compound; space group; theory; hole density of states mass [m_e]
monoclinic Re3S4Br; P2_1/c; ML-DFT-r2SCAN; 5.9
triclinic C14H14F2N2NiO10Se2; P-1; ML-r²SCAN+rVV10; 8.2
orthorhombic Cu3Al2F12; Pnnm; ML-DFT-r2SCAN; 17.0
tetragonal RbKMg2Br6; P4/mmm; ML-DFT-r2SCAN; 4.6
tetragonal C8H8Br2CoN4; I4_122; ML-r²SCAN+rVV10; 14.1
trigonal NdSnSbO6; P312; ML-DFT-r2SCAN; 12.6
monoclinic SrCaCuO3; C2/m; ML-DFT-r2SCAN; 4.1
rhombohedral Na2SnCdCl6; R3; ML-r²SCAN+rVV10; 5.4
monoclinic Na3ScU2N6; C2/m; ML-DFT-r2SCAN; 3.07
trigonal lead(IV) sulfide; P-3m1; ML-r²SCAN+rVV10; 4.1
trigonal ScPdTeO6; P-31c; ML-DFT-r2SCAN; 9.6
RbNiF3; Pm-3m; ML-r²SCAN+U; 22.3